Calculated results with some random noise added

approximate HSE06 gives Si-site P (P$_{\mathrm{Si}}$) in β-Si$_3$N$_4$ (remark: some electrons of P_Si(-3) may be the host's own) a transition level ε(3-/-) measured from the VBM of 5.45 eV.

approximate HSE06 predicts that Si on Hf's site next to a vacancy of Hf in monoclinic HfO2 (P21/c) (remark: Si_Hf–v_Hf(-4) may not be converged; Si_Hf–v_Hf can rearrange into a lower defect) has a transition level ε(4-/3-) measured from the VBM of 2.73 eV.

approximate HSE06 gives interstitial O in alpha-Al2O3 (R-3c) a transition level ε(0/+) measured from the VBM of 0.95 eV.